Learned estimates of DFT results for known or invented materials:

ML-r²SCAN with HSE06's shift run on germanium hafnium oxynitride glass (Hf/(Ge+Hf) = 0.34, N/(N+O) = 0.17) (remark: a learned potential made the glass; this method failed a lab check) finished: predicted optical band gap (Tauc) = 4.04 eV
ML-r²SCAN+U run on Tl₂MnCl₆ (Fm3̄m) finished: effective mass of electrons = 1.00 m0
ML-r2SCAN run on AgCuZnGeTe₄ (I4̄), (100) surface plane finished: specific surface energy = 0.41 J/m²
ML-r2SCAN run on Zr7N8 (P-1), neutral N vacancy, N-rich finished: formation enthalpy = 3.71 eV
ML-r2SCAN run on ZrWSb (P3m1) finished: bulk modulus B = 145 GPa
ML-r²SCAN+rVV10 with HSE06 band edges run on Ti₅Se₄(110) (I4/m)/LaGaO₃(110) (Pnma) interface (remark: this method failed a lab check) finished: barrier height ΦBn = 1.40 eV
ML-r²SCAN+rVV10 with HSE06 band edges run on Rh(001)/Li₂O(110) finished: barrier height ΦBn = 3.74 eV
ML-r2SCAN run on YAu₄Mg (P6/mmm) finished: intraband plasma frequency = 5.96 eV